Estimated by a model fitted to DFT

At the ML-HSE06 level, the nearest-neighbour pair of Br on the Si sublattice and an interstitial Mn atom in zinc-blende SiGe (space group F-43m) (an ordered alloy) (remark: shallow levels aren't counted) shows a thermodynamic 0/-1 level above the valence band of 1.05 eV. According to estimated HSE06, a Ti_Si substitution beside an Au_C substitution in 4H-SiC (remark: shallow levels aren't counted) has a ε(+2/+1) above the valence band maximum of 0.12 eV. At the ML-HSE06 level, Be occupying one C site next to a single Sc atom replacing C in diamond (C) (remark: shallow levels aren't counted) shows a -1/-2 ionization level above the VBM of 4.97 eV. At the surrogate HSE06 level, Hf on Al's site next to La on Al's site in wurtzite AlN (remark: shallow levels aren't counted) shows a ε(+2/+1) referenced to the valence band edge of 0.14 eV. At the surrogate HSE06 level, a complex of Te substituting for O and the Ta_Zn substitutional defect at nearest-neighbour separation in crystalline InGaZnO4, with Ga and Zn ordered in rows (remark: shallow levels aren't counted) shows a location of ε(+5/+3) above the valence band edge of 0.47 eV. According to ML-estimated HSE06, vanadium in an interstitial position adjacent to a substitutional Sn impurity at the B site in zinc blende BN (remark: shallow levels aren't counted) has a transition level above valence band (+1/0) of 3.91 eV. At the estimated HSE06 level, a complex of a B atom occupying a Hf site and a Co interstitial in HfZrO4 (space group Pc) (an ordered alloy) (remark: shallow levels aren't counted) shows a transition level above valence band (+2/+1) of 1.94 eV. At the ML-predicted HSE06 level, the first-neighbour pair formed by the H_i defect and a single N interstitial in rutile TiO2 (remark: shallow levels aren't counted) shows a +4/+3 charge-state transition energy above the VBM of 0.8 eV. According to ML-predicted HSE06, a Li interstitial beside B at a Mo site in bulk 2H-MoS2 (remark: shallow levels aren't counted) has an energy of the 0/-1 transition above the valence band top of 0.24 eV. According to ML-HSE06, Cl at an interstitial site adjacent to the Zn-on-Zr substitution in monoclinic ZrO2 (space group P21/c) (remark: shallow levels aren't counted) has a transition level above valence band (+1/0) of 1.05 eV. According to estimated HSE06, the La_Sc-Zn_Sc complex in bixbyite Sc2O3 (remark: shallow levels aren't counted) has a +1/0 charge-state transition energy above the VBM of 0.9 eV. According to ML-estimated HSE06, a complex of calcium on the yttrium site and gallium replacing an yttrium atom in cubic Y2O3 (space group Ia-3) (remark: shallow levels aren't counted) has a transition level above valence band (-1/-3) of 5.3 eV.